Estimated by a model fitted to DFT

Within ML-r²SCAN+rVV10, Nb(110) on Pd2Si(10−11) (Fe2P structure) (remark: this method has passed no lab check, and failed one on pairs that react) is found to have a work of separation of 3.46 J/m².
cubic ScNi₂(111)/cubic Pd₃Sn(111) was studied in ML-r²SCAN+rVV10, where its work of separation equals 3.46 J/m².
Within ML-r²SCAN+rVV10, Pm-3m NiAl(110) on Fd-3m C(110) (remark: this method failed a lab check: work of separation) is found to have a work of separation of 3.88 J/m².
cubic VTc(110)/cubic Sc₃InN(110) was studied in ML-r²SCAN+rVV10, where its work of separation equals 2.69 J/m².
tetragonal MoB(001)/cubic BP(110) was studied in ML-r²SCAN+rVV10 (remark: this method failed a lab check: work of separation), where its work of separation equals 2.5 J/m².
Within ML-r²SCAN+rVV10, cubic ScPt₃(111)/monoclinic MoO₂(10-1) is found to have a work of separation of 2.26 J/m².
Within ML-r²SCAN+rVV10, orthorhombic Cu₃Sn(021)/rhombohedral KPrS₂(0001) (remark: this method failed a lab check: work of separation) is found to have a work of separation of 0.4 J/m².
cubic ZrB₁₂(110)/cubic Y₂O₃(110) was studied in ML-r²SCAN+rVV10 (remark: this method failed a lab check: work of separation), where its work of separation equals 2.46 J/m².